Wherever a method is named below, the value is a machine-learned estimate of what it would give, not a calculation or measurement. Some random noise has been added.

Question: For substitutional B on the Mo site in the first coordination shell of a vacancy on the Se sublattice in monolayer MoSe2, what is the pair stabilization energy (energy saved by combining two neutral defects into a neutral complex) in ML-predicted HSE06? Answer: 2.2 eV.
For a film of Pb(111) on Ti-terminated Ti2AlC(0001) with 8.3 atoms/nm² of F at the interface (remark: this method has passed no lab check, and failed one on pairs that react), the ML-predicted r²SCAN+rVV10 relaxed adhesion energy (work per area to split the interface, minimized over which surface keeps the impurity) is 0.84 J/m².
Note on Rh(001)/Sc2O3(110) with 4.4 atoms of Cl per square nanometre between film and substrate (remark: not checked against measurements): relaxed work of separation with ML-predicted r²SCAN is about 0.1 J/m².
According to ML-predicted HSE06, the pairing energy (positive means attraction) for neutral defects for Cu on B's site next to interstitial Ag in h-BN (P63/mmc) equals about 5.1 eV.
[ML-predicted r²SCAN] The best-site segregation energy (interface minus semiconductor interior) for an interstitial Ag atom where Yb (fcc) meets Ge(111) (remark: an idealized interface) is -2.3 eV.
Checked the ML-predicted r²SCAN+rVV10 work of separation after relaxation for Os(0001) deposited over 0.71 ML of O on Pt-terminated PtCoO2(0001) (remark: this method has passed no lab check, and failed one on pairs that react) and got about 2.9 J/m².
According to ML-predicted r²SCAN, the work of separation (relaxed, with the impurity staying on whichever surface gives the lower energy) for the Pd(111)/Al-terminated LiAlO2(101) boundary decorated with an amount of O equivalent to 0.77 ML (remark: not checked against measurements) equals 0.52 J/m².
With exchange and correlation described by ML-predicted HSE06, the E<sub>b</sub> (positive = bound) for neutral pair from neutral constituents for the antimony-copper pair (Sb<sub>Ge</sub>–Cu<sub>Ge</sub>) in zinc blende SiGe (F-43m, an ordered alloy) is 0.9 eV.
ML-predicted r²SCAN dopant segregation energy (positive if the dopant prefers the semiconductor interior to every interface site) for P occupying one Si site at the interface between a-Ti0.8Si0.2O2 and SiGe(100) (remark: an idealized interface; a learned potential made the glass): -0.8 eV.
Note that the ML-predicted r²SCAN dopant segregation energy for Hf2Cu (relaxed from COD 1524980) on Si(110) with an extra Ta atom between lattice sites at the interface (remark: an idealized interface) is -2.2 eV.
